Predictions of a model fitted to DFT

With ML-DFT (r2SCAN), we obtain for the (111) surface plane of PdAg9Bi4 (I4/mcm) an E_surf of 0.66 J/m². Calculations on B5H15C12 (C2/c) with ML-hybrid DFT (HSE06) yield a predicted band gap of 4.22 eV. Calculations on the (041) surface of Zn2Rh5Sn (Pbam) with an ML model of the study of adsorption in HSE06+D4 (starting from r2SCAN's structures) yield a HSE06-D4 E_ad of H of -0.95 eV. Calculations on the neutral sulfur vacancy (V_{S}) in CsSr4SiS4 (Ccce) (S-rich) with ML-DFT (r2SCAN) yield an E_form of 5.06 eV. With ML-DFT (r2SCAN), we obtain for magnesium tellurite (MgTeO3) (Pnma) (remark: without LO-TO splitting) a highest phonon wavenumber at q = 0 (without LO–TO splitting) of 722 cm^-1. With ML-DFT (r2SCAN), we obtain for the neutral sulfur vacancy (V_{S}) in SrAg2SnS4 (I222) (S-rich) an E_form of 1.46 eV. Calculations on the (10-1) surface plane of InCuSe (C2/m) with ML-DFT (r2SCAN) yield an E_surf of 0.22 J/m². With ML-DFT (r2SCAN), we obtain for Ba2ThPoO6 (R-3) a hole effective mass of 0.71 mₑ. With ML-r2SCAN+rVV10, we obtain for amorphous Si63Al37 oxynitride with 10% N (remark: a learned potential made the glass) a Young's modulus (Y) of 101 GPa. Calculations on Zn8Ge (I4/mmm) with ML-DFT (r2SCAN) yield a predicted band gap of 0.00 eV. With ML-r2SCAN+rVV10 with HSE06 band edges, we obtain for a Td-WTe2 contact to 1L-Bi2Te3 (remark: this method failed a lab check) an n-type SBH of -0.25 eV. Calculations on the (100) surface plane of Ce3Ir4Ge4 (I-43m) with ML-DFT (r2SCAN) yield an E_surf of 1.46 J/m².